Surrogate-model predictions

wurtzite AlN, La-on-Al substitution and substitutional Y on the Al site side by side by ML-HSE06 (remark: shallow levels aren't counted) => position of the 0/-1 level above the VBM 5.57 eV
h-BN [P63/mmc], Mg substituting for B next to P replacing a N atom by ML-HSE06 (remark: shallow levels aren't counted) => transition level above valence band (+1/0) 2.34 eV
4H-SiC, Si at a site normally held by C in the first coordination shell of Mg on the Si sublattice by ML-HSE06 (remark: shallow levels aren't counted) => transition level for +5/+3 relative to the VBM 0.1 eV
zinc-blende GaAs [F-43m], substitutional Ta on the Ga site with a single Li interstitial as its nearest neighbour by ML-predicted HSE06 (remark: shallow levels aren't counted) => transition level above valence band (+3/+2) 0.3 eV
beta-Si3N4, nearest-neighbor pair of substitutional yttrium on the silicon sublattice and substitutional boron on the silicon sublattice by ML-predicted HSE06 (remark: shallow levels aren't counted) => -1/-2 thermodynamic level (from VBM) 2.04 eV
C [Fd-3m], N_i-Na_i pair by ML-predicted HSE06 (remark: shallow levels aren't counted) => (+2/+1) level measured from the valence band maximum 0 eV
Si2N2O [Cmc21], Li substituting for Si with the B-on-Si substitution as its nearest neighbour by ML-HSE06 (remark: shallow levels aren't counted) => thermodynamic charge transition level (+1/0) from the valence band 0.58 eV
polar orthorhombic HfO2, Sr in place of one Hf atom paired with interstitial Fe by surrogate HSE06 (remark: shallow levels aren't counted) => thermodynamic charge transition level (-2/-4) from the valence band 5.66 eV
Hf0.5Zr0.5O2 in hafnia's polar orthorhombic form, with Hf and Zr in alternate (001) planes, Ba_Hf-Ga_Hf pair by surrogate HSE06 (remark: shallow levels aren't counted) => position of the -1/-3 level above the VBM 2.04 eV
baddeleyite (ZrO2), complex of Cd replacing a Zr atom and Mg substituting for Zr by ML-HSE06 (remark: shallow levels aren't counted) => thermodynamic charge transition level (-2/-4) from the valence band 2.03 eV
diamond cubic Si, nearest-neighbour configuration of an interstitial H atom and substitutional Na on the Si site by ML-HSE06 (remark: shallow levels aren't counted) => transition level above valence band (-1/-2) 1.13 eV
α-quartz SiO2 [P3221], Cd at a site normally held by Si adjacent to substitutional Ca on the Si site by surrogate HSE06 (remark: shallow levels aren't counted) => -1/-2 thermodynamic level (from VBM) 3.4 eV
θ-Al2O3, nearest-neighbor pair of a Se atom occupying an O site and a Nb atom occupying an Al site by surrogate HSE06 (remark: shallow levels aren't counted) => transition level for +1/0 relative to the VBM 4.21 eV
wurtzite GaN, F_N-Si_N complex by ML-estimated HSE06 (remark: shallow levels aren't counted) => E(+3/+2) − E_VBM 0.35 eV
β-Ga2O3, Fe_Ga-F_i pair by ML-HSE06 (remark: shallow levels aren't counted) => ε(+1/0) − E_V 0.67 eV
hexagonal La2O3, complex of substitutional Ga on the O sublattice and an extra, interstitial Cu atom by estimated HSE06 (remark: shallow levels aren't counted) => (+1/0) level measured from the valence band maximum 3.03 eV
fluorite CeO2, Al_Ce substitutional defect immediately neighbouring one Cu atom in place of a host Ce atom by ML-estimated HSE06 (remark: shallow levels aren't counted) => transition level for -2/-3 relative to the VBM 1.82 eV